Ru3Ta4Se12 in P-1 by ML-HSE06 => estimated band gap 0.0 eV
YCsTe₂ in Fmmm by ML-HSE06 => estimated band gap 1.9 eV
Ta₄Cd₃O₁₂F₂ in R3̄m by an ML model of an optimally tuned hybrid with spin-orbit coupling => estimated band gap 4.8 eV
WTl₂TiSr₂O₁₁ in Pna2₁ by ML-HSE06 => estimated band gap 2.5 eV
BaLu₃Sc₄O₁₂H in Pm by ML-HSE06 => estimated band gap 5.7 eV
Sr2Y3WSO8 in Pbcm by ML-HSE06 => estimated band gap 1.5 eV
CaP2O6 in Pnnm by ML-HSE06 => estimated band gap 7.4 eV
Cs₄ICl₃ in Cmmm by ML-HSE06 => estimated band gap 5.4 eV